Estimates, from a fitted model

ML-estimated heat of formation [eV/atom]
Al$_3$Rh$_2$ -0.93
NbTe -0.40
Cl$_4$NO$_4$Re -0.67
Al$_3$Br$_{13}$Pb$_2$ -1.23
GeNi$_2$ -0.31
Br$_4$FNb -1.38
CrS$_2$Sn -0.70
Na7P2 (Cmmm) -0.43
Ba$_2$F$_2$Se -3.48
F$_4$LuRb -3.94
CrH$_4$Yb -0.39
Dy$_3$I$_7$Se$_3$Sn -1.40
F$_{10}$GeOScV -3.05
BeSb$_{19}$V$_{12}$ -0.22
V0.46Mo0.54O2 -2.24
BiMg -0.27